Machine-learning estimates, not calculations

{"compound": "3C-GaP", "system": "Ca_Ga-V_Ga complex", "method": "ML-estimated HSE06", "remark": "shallow levels aren't counted", "-3/-4 charge-state transition energy above the VBM [eV]": 1.66}
{"compound": "zircon-type HfSiO4", "system": "Ge at a site normally held by Si as a nearest neighbour of the P-on-O substitution", "method": "ML-HSE06", "remark": "shallow levels aren't counted", "transition level above valence band (+7/+5) [eV]": 0.14}
{"compound": "zinc-blende SiGe", "system": "N interstitial beside a Cr interstitial, an ordered alloy", "method": "ML-HSE06", "remark": "shallow levels aren't counted", "energy of the +1/0 transition above the valence band top [eV]": 0.63}
{"compound": "polar orthorhombic HfO2", "system": "La-on-Hf substitution in the first coordination shell of substitutional Lu on the Hf site", "method": "surrogate HSE06", "remark": "shallow levels aren't counted", "ε(+2/+1) − E_V [eV]": 0.42}